# Estimates from a network trained on simulations (not simulated directly)

When the (010) surface plane of Mo5Te2Se6 (Cmce) is calculated with ML-r2SCAN, the adsorption energy of H by r2SCAN is 0.14 eV. When Zn3B3C3Bi (R3) is calculated with ML-r2SCAN, the estimated band gap is 0.00 eV. When melt-quenched amorphous 63.9TeO2·25.2Ta2O5·10.9Bi2O3 is calculated with ML-r²SCAN+rVV10 (remark: a learned potential made the glass), the density is 6.75 g/cm³. We ran ML-r2SCAN on Ga3W on amorphous HfO2 (remark: a learned potential made the glass) and found that its unrelaxed work of separation is 0.81 J/m². We ran ML-r2SCAN on MgTiP2O6 (I-4) and found that its formation energy is -2.46 eV/atom. When NaLiPuCl5 (C2/c) is calculated with ML-r²SCAN+rVV10, the mean electron effective mass is 22.0 m_e. When CuZn on AlSb(001) is calculated with ML-r2SCAN, the interface energy is 0.90 J/m². When amorphous Si67Sr24B9 oxynitride with 54% N is calculated with ML-r2SCAN (remark: a learned potential made the glass), the static dielectric constant is 8.8.